Surrogate-model predictions

At the ML-r²SCAN+rVV10 level, a lithium(111)/tantalum digermanide (0001) stack shows a work per unit area to separate the interface into two free surfaces of 2.06 J/m2.
According to ML-r²SCAN+rVV10, a Ti₂Se(010)/hafnium(101̄0) stack has a work per unit area to separate the interface into two free surfaces of 3.23 J/m2.
At the ML-r²SCAN+rVV10 level, a niobium diselenide (0001)/RbHoS₂(101̄4) stack (remark: this method failed a lab check: work of separation) shows a work per unit area to separate the interface into two free surfaces of 0.37 J/m2.
At the ML-r²SCAN+rVV10 level, ruthenium(0001) on zirconium nitride (110) (rock salt structure) (remark: this method has passed no lab check, and failed one on pairs that react) shows a reversible work per unit area to separate the interface into two free surfaces of 3.89 J/m2.